As₃Mg₄Na in P4/mmm by ML-DFT-r2SCAN => mean electron effective mass 0.32 m_e
In₂Ni₂O₇ in Fd3̄m by ML-r²SCAN+U => static dielectric constant 18.9
In₁₇Si₈₃ glass by ML-r²SCAN+rVV10 (remark: a learned potential made the glass) => formation energy 0.17 eV/atom
AuGaSc₅Sn₃ in Ia3̄d, (110) facet by ML-RPBE => work function 3.79 eV
LaWGeRu in Imma by ML-DFT-HSE06 => estimated band gap 0.00 eV
amorphous Si60Al40 oxide by ML-DFT-r2SCAN (remark: a learned potential made the glass) => static dielectric constant 5.06
Nb₂NiS₅ in Cmcm, (130) facet by ML-r²SCAN+rVV10 => work function 5.48 eV
CuAu(101) on Nb2O5(111) (B-type pentoxide structure) by ML-r²SCAN+rVV10 (remark: this method failed a lab check) => work of separation 0.73 J/m²
I4/mmm Ca2ZnN2(001) on P43212 ZnP2(001) by ML-r²SCAN+rVV10 with HSE06 band edges => valence offset (film less substrate) 0.56 eV
CdI₂ in P3̄m1, interstitial H, optimal growth conditions for forming the defect by ML-r²SCAN+rVV10 with HSE06 band edges (remark: further charges may be stable) => formation energy with Fermi level in mid gap 2.06 eV
Mo₇Ni₁₆O₃₂Os in P3₂21 by ML-DFT-r2SCAN => estimated band gap 0.31 eV
Ga(010) deposited on Sn-terminated 211 MAX-type Ti₂SnC(0001) by ML-r²SCAN+rVV10 (remark: this method failed a lab check) => work of separation 1.66 J/m²
BaAg2MgF6 in P21/c by ML-DFT-r2SCAN => mean electron effective mass 0.57 m_e
Al0.5625Ga0.4375As/Zn0.4375Cd0.5625Se on GaAs(001) by ML-HSE06 with spin–orbit coupling (remark: this method failed a lab check) => hole barrier from the first layer into the second 0.50 eV
Al, dilute Mo impurity by ML-DFT-r2SCAN => heat of solution from its element -0.88 eV
SiO₂ covered by BaCr by ML-DFT-r2SCAN (remark: a learned potential made the glass) => unrelaxed work of separation 2.50 J/m²